Estimated by a model fitted to DFT

{"formula": "Pnma Pt2Ge3(100) on P-31m Ta2N(10-10)", "xc": "surrogate r2SCAN+rVV10", "work of separation per unit area [J m⁻²]": 3.45}
{"formula": "CsCl-type HoRh(110) grown on cubic Y3Al5O12(110)", "xc": "surrogate r2SCAN+rVV10", "remark": "this method failed a lab check: work of separation", "work of separation per unit area [J m⁻²]": 2.29}
{"formula": "P-6m2 WN(10-10) on P63/mmc PdTe(10-10)", "xc": "surrogate r2SCAN+rVV10", "work of separation per unit area [J m⁻²]": 0.57}
{"formula": "tetragonal VNi3(101) grown on tetragonal InGaP2(001) [zincblende (100)]", "xc": "surrogate r2SCAN+rVV10", "remark": "this method failed a lab check: work of separation", "work of separation per unit area [J m⁻²]": 3.8}
{"formula": "Pm-3m LaZn(100) on Pm-3m VRh3(100)", "xc": "surrogate r2SCAN+rVV10", "work of separation per unit area [J m⁻²]": 4.15}
{"formula": "orthorhombic SnWO4(010) grown on rhombohedral Ba3As2O8(0001)", "xc": "surrogate r2SCAN+rVV10", "work of separation per unit area [J m⁻²]": 0.53}
{"formula": "C15 PrPt2(111) grown on cubic SrHg(111)", "xc": "surrogate r2SCAN+rVV10", "work of separation per unit area [J m⁻²]": 2.64}
{"formula": "cubic TiW(110) [bcc (110)] grown on cubic YZn(110)", "xc": "surrogate r2SCAN+rVV10", "work of separation per unit area [J m⁻²]": 3.15}
{"formula": "L12 VRh3(110) grown on hexagonal NbN(10-10)", "xc": "surrogate r2SCAN+rVV10", "work of separation per unit area [J m⁻²]": 3.28}
{"formula": "monoclinic BiO2(11-1) grown on NaCl-type TbN(100)", "xc": "surrogate r2SCAN+rVV10", "work of separation per unit area [J m⁻²]": 2.17}
{"formula": "cubic NbO(110) grown on cubic ScB12(110)", "xc": "surrogate r2SCAN+rVV10", "work of separation per unit area [J m⁻²]": 3.17}
{"formula": "tetragonal Mo3B2(100) grown on cubic RbF(100)", "xc": "surrogate r2SCAN+rVV10", "remark": "this method failed a lab check: work of separation", "work of separation per unit area [J m⁻²]": 0.98}
{"formula": "Y(0001) on Si-ended Ti3SiC2(0001) (312 MAX structure)", "xc": "surrogate r2SCAN+rVV10", "remark": "this method has passed no lab check, and failed one on pairs that react", "interface separation energy [J m⁻²]": 3.82}
{"formula": "tetragonal CoGa3(111) grown on rhombohedral TlBiTe2(0001)", "xc": "surrogate r2SCAN+rVV10", "remark": "this method failed a lab check: work of separation", "work of separation per unit area [J m⁻²]": 0.8}
{"formula": "tetragonal BaSrTi2O6(110) [perovskite (100)] grown on B1 LiF(100)", "xc": "surrogate r2SCAN+rVV10", "work of separation per unit area [J m⁻²]": 1.33}
{"formula": "chalcopyrite CuBS2(101) grown on trirutile MgSb2O6(001)", "xc": "surrogate r2SCAN+rVV10", "work of separation per unit area [J m⁻²]": 1.18}